# Learned estimates of DFT results (not calculations)

ML-r2SCAN with HSE06's shift predicts that amorphous Zr–As–Se (34 at.% Zr, 17 at.% As and 49 at.% Se) (remark: a learned potential made the glass; this method failed a lab check) has an estimated Tauc-plot optical bandgap of 1.90 eV. ML-r2SCAN+rVV10 gives amorphous TaBOx (Ta:B = 87:13) (remark: a learned potential made the glass) a mass density of 6.94 g/cm³. ML-r2SCAN meta-GGA gives monoclinic Tl2LuIrO6(10-1) surface (P2_1/c) an E_vac − E_F of 5.15 eV. ML-HSE06 + SOC gives In0.1875Al0.125Ga0.6875As0.75P0.25/In0.1875Al0.8125P on GaP(001) (remark: this method failed a lab check) a valence band discontinuity ΔE_v (positive if higher in the first layer) of 0.95 eV. ML-r2SCAN+U+rVV10 predicts that trigonal V3BrPd7 (P3m1) has a ħω_p of 2.35 eV. ML-r2SCAN+rVV10 gives hexagonal Hf3Mg4Al (P-6m2) an incompressibility of 72 GPa. ML-r2SCAN meta-GGA predicts that trigonal YMg2S3 (P-3m1) has an estimated band gap of 0.00 eV. ML-r2SCAN+rVV10 predicts that Pbcn Mo2C(010) on P-6m2 WC(11-20) (remark: this method failed a lab check) has a work of separation W_sep of 5.60 J/m2. ML-r2SCAN meta-GGA gives orthorhombic Ti3CrW4N8 (Pbcm) a resistivity ρ at 300 K of 44.1 μΩ·cm. ML-r2SCAN meta-GGA predicts that orthorhombic YCo3Ga2 (Cmmm) has a ħω_p of 2.95 eV. ML-r2SCAN+rVV10 with HSE06 band edges predicts that a film of chromium(110) on Hf-terminated strontium hafnate (101) has a barrier height Φ_Bn of 2.03 eV. ML-r2SCAN meta-GGA predicts that β-Ga2O3(100) contacted by rhodium silicide has an energy per unit interface area of 1.16 J/m2.